Estimated by a model fitted to DFT

YB12(110) (Fm-3m)/BiVO4(010) (Pbcn); estimated r2SCAN+rVV10 (remark: this method failed a lab check: work of separation); work of separation per unit area: 2.17 J m⁻²
Zr5Ge3(10-10) (P6_3/mcm)/NaLuS2(10-14) (R-3m); estimated r2SCAN+rVV10 (remark: this method failed a lab check: work of separation); work of separation per unit area: 1.61 J m⁻²
TaRu(101) (P4/mmm)/CoAl(110) (Pm-3m); estimated r2SCAN+rVV10; work of separation per unit area: 4.69 J m⁻²
MgB2(10-10) (P6/mmm)/MnS(100) (Fm-3m); estimated r2SCAN+rVV10 (remark: this method failed a lab check: work of separation); work of separation per unit area: 1.52 J m⁻²
Co2MnSn(100) (Fm-3m)/BaNb4O6(001) (P4/mmm); estimated r2SCAN+rVV10; work of separation per unit area: 2.96 J m⁻²
P42/mnm RuO2(110) on P63/mmc Li3P(0001); estimated r2SCAN+rVV10 (remark: this method failed a lab check: work of separation); work of separation per unit area: 1.32 J m⁻²
TaC(100) (Fm-3m)/Y3Ge5(011) (Fdd2); estimated r2SCAN+rVV10; work of separation per unit area: 1.48 J m⁻²
GeO2(10-10) (P3_121)/Sr3V2O8(0001) (R-3m); estimated r2SCAN+rVV10; work of separation per unit area: 1.78 J m⁻²
NiSb(10-10) (P6_3/mmc)/TiNb3O6(10-11) (R-3); estimated r2SCAN+rVV10 (remark: this method failed a lab check: work of separation); work of separation per unit area: 0.64 J m⁻²
Pm-3m LaZn(110) on I-42d CuAlS2(101); estimated r2SCAN+rVV10 (remark: this method failed a lab check: work of separation); work of separation per unit area: 1.63 J m⁻²
Sr(0001) (P6_3/mmc)/TaNi2(112) (I4/mmm); estimated r2SCAN+rVV10; work of separation per unit area: 2.33 J m⁻²
TiSe(10-10) (P6_3/mmc)/YCu5(10-10) (P6/mmm); estimated r2SCAN+rVV10; work of separation per unit area: 1.68 J m⁻²
W(110) (Im-3m)/ZnSb2O6(100) (P4_2/mnm); estimated r2SCAN+rVV10 (remark: this method failed a lab check: work of separation); work of separation per unit area: 4.12 J m⁻²
Ni2In3(10-10) (P-3m1)/Ti(10-11) (P6_3/mmc); estimated r2SCAN+rVV10; work of separation per unit area: 3.84 J m⁻²
CuAl2(101) (I4/mcm)/Ga(100) (Cmce); estimated r2SCAN+rVV10; work of separation per unit area: 1.72 J m⁻²
ZrGe(001) (Pnma)/FeNi3(100) (Pm-3m); estimated r2SCAN+rVV10; work of separation per unit area: 3.31 J m⁻²